Surrogate-model predictions

Compound & Theory & Remark & Work of separation [J/m^2] \\
\hline
SrNbO3(010) on top of monoclinic Al2O3(100) & surrogate r2SCAN+rVV10 & this method failed a lab check: work of separation & 1.83 \\
Hf3Si2(100) on top of SiGe(110) & surrogate r2SCAN+rVV10 & this method failed a lab check: work of separation & 3.07 \\
Ni3Sn4(20-1) on top of Ta(111) & surrogate r2SCAN+rVV10 & - & 3.6 \\
PrMg2(111) on top of FeRh(110) & surrogate r2SCAN+rVV10 & - & 2.66 \\